Values estimated by a neural network for known or invented materials:

amorphous Si16Sb5Se64Te15
functional: an ML model of a learned potential
mass density: 4.1 g/cm^3